Approximate values: calculated results with some random noise added.

What does approximate HSE06 give for the site-energy difference ΔE (AlAs interior − GaAs interior) of substitutional Sb on the As site at the AlAs/GaAs(001) interface (sheet concentration of 1.56×10¹⁴ atoms/cm²)? 0.23 eV.
Here the ΔE_seg (bulk Ge → interface) for magnesium substituted for germanium or silicon at the interface of Ge grown on Si(001) (sheet concentration of 1.69×10¹⁴ atoms/cm²) is given by approximate HSE06 as 0.1 eV.
The short answer is that the approximate r2SCAN (VASP, relaxed, force limit: 0.01) electron SBH shift for substitutional Sn on Si site 3 (5 Ti and 2 Si neighbors) in the film of the amorphous Ti0.50Si0.50/Si contact (sample 23) is -0.1 eV.
Property: hole barrier from the film into the substrate; system: the CaAgP(0001)/Cu2ZnSiS4(010) interface; approximate r2SCAN+rVV10 with HSE06 band edges value: 3.0 eV.
